Estimated by a model fitted to DFT

rock-salt ThGe(100)/hexagonal Pt2Ge(10-10) interface / estimated r2SCAN+rVV10 / work of separation 2.99 J/m²
F-43m GaN(110) on P-3m1 ZrS2(0001) / estimated r2SCAN+rVV10 / work of separation 0.43 J/m²
trigonal titanium ditelluride (0001)/zinc-blende boron nitride (110) interface / estimated r2SCAN+rVV10 (remark: this method failed a lab check: work of separation) / work of separation 0.29 J/m²
NiAs-type rhodium monotelluride (10-10)/P-Ti3AlC(100) interface / estimated r2SCAN+rVV10 / work of separation 2.46 J/m²
hexagonal ruthenium(0001)/tetragonal tristrontium silicate (101) interface / estimated r2SCAN+rVV10 (remark: this method failed a lab check: work of separation) / work of separation 1.61 J/m²
tetragonal magnesium fluoride (110)/orthorhombic Sr2PdO3(001) interface / estimated r2SCAN+rVV10 / work of separation 0.5 J/m²
hafnium nitride (110) with a lead(111) overlayer / estimated r2SCAN+rVV10 (remark: this method has passed no lab check, and failed one on pairs that react) / work of separation 1.99 J/m²
tetragonal yttrium tetraboride (100)/face-centered cubic platinum(100) interface / estimated r2SCAN+rVV10 / work of separation 3.97 J/m²
MgCu2-type ScNi2(111)/cubic strontium zirconate (110) interface / estimated r2SCAN+rVV10 (remark: this method failed a lab check: work of separation) / work of separation 1.98 J/m²
hexagonal close-packed osmium(0001)/tetragonal Th2N2Te(101) interface / estimated r2SCAN+rVV10 (remark: this method failed a lab check: work of separation) / work of separation 1.58 J/m²
orthorhombic antimony trisulfide (100)/monoclinic gallium(III) selenide (010) interface / estimated r2SCAN+rVV10 / work of separation 0.32 J/m²
R-3m Ca2PI(10-14) on Fm-3m MnO(100) / estimated r2SCAN+rVV10 / work of separation 0.67 J/m²